Surrogate-model predictions

| Crystal | Theory | Remark | Work of separation [J/m²] |
|---|---|---|---|
| film of cubic ScB₁₂ (111) on cubic ScAs (100) | ML-r²SCAN+rVV10 | - | 2.42 |
| film of cubic InP (110) on half-Heusler LiAlGe (110) | ML-r²SCAN+rVV10 | - | 1.82 |
| film of hexagonal HfB₂ (101̄1) on tetragonal CuGaTe₂ (110) | ML-r²SCAN+rVV10 | this method failed a lab check: work of separation | 1.53 |
| P-3m1 Ti2O(0001) on P63/mcm Nb5N6(0001) | ML-r²SCAN+rVV10 | - | 2.74 |
| film of cubic Li₂Te (111) on cubic Mg₂Ge (111) | ML-r²SCAN+rVV10 | - | 1 |
| MgB₂ (101̄1) (aluminium diboride type) covered by RuAl (110) | ML-r²SCAN+rVV10 | this method has passed no lab check, and failed one on pairs that react | 3.57 |
| film of cubic ScPt (110) on B35 CoSn (202̄1) | ML-r²SCAN+rVV10 | - | 2.39 |
| film of rhombohedral Ti₅Al₂C₃ (0001) on hexagonal LaZn₅ (101̄0) | ML-r²SCAN+rVV10 | - | 3.27 |